Surrogate-model predictions for possibly hypothetical materials (not simulated directly):

ML-r²SCAN run on SrMg2Si2 (P4/mmm) finished: daylight transmission at 10 nm thickness = 23.7 %
ML-HSE06 with spin–orbit coupling run on interface of In₀.₃₇₅Al₀.₅Ga₀.₁₂₅N with Al₀.₂₅Ga₀.₇₅N on a (0001) GaN substrate finished: estimated Eg(Al₀.₂₅Ga₀.₇₅N) = 3.73 eV
ML-HSE run on Li₂PtTeO₆ (Pnn2), (010) surface plane, from the bulk band edges finished: CBM depth below vacuum = 4.80 eV
ML-r²SCAN run on zirconium tungstate (P2₁3) finished: vibrational free energy F_vib at T = 50 K = 69.6 meV/atom
ML-r²SCAN run on boron arsenate (P3₁21), for T = 300 K finished: median mean free path of heat carriers = 69 nm
ML-r²SCAN run on Sc7Nb2Al6Zn5Pt12 (R-3m) finished: hyperbolic bandwidth = 0.000 eV
ML-r2SCAN+rVV10 run on W₂C(010)/PbS(100) finished: interface dipole = 0.73 eV
ML-r²SCAN run on AuZn₄ (Im3̄m) finished: Poisson ratio = 0.363
ML-GGA-PBEsol run on InIr4Ru (Cmmm) finished: maximum atomic magnetic moment μ_max = 0.352 Bohr magnetons
ML-r²SCAN run on LaOs₂P₂ (I4/mmm) finished: Young's modulus E = 160 GPa
ML-r²SCAN run on La₂ZnSnO₆ (P2₁/c) finished: Fröhlich α (holes) = 3.2
ML-r2SCAN+rVV10 shifted to the HSE06 gap run on BaV3CdTeO7 (P312) finished: no(589 nm) = 2.49